Estimated by a model fitted to DFT

ZrO₂ (zirconia) [P2₁/c], interstitial Fe diffusion, monoclinic, q=+2 / ML-estimated r²SCAN / migration barrier 3.22 eV
SiC (silicon carbide) [P6₃mc], vacancy-assisted diffusion of substitutional Y on C sites, 4H, q=+1 / ML-estimated HSE / migration barrier 6.13 eV
Al₂O₃ (alumina) [R3̄c], interstitial W diffusion, corundum, q=0 / ML-predicted r²SCAN / migration barrier 2.5 eV
LaAlO₃ (lanthanum aluminate) [R3̄c], interstitial Fe diffusion, rhombohedral, q=+3 / surrogate HSE / migration barrier 2.03 eV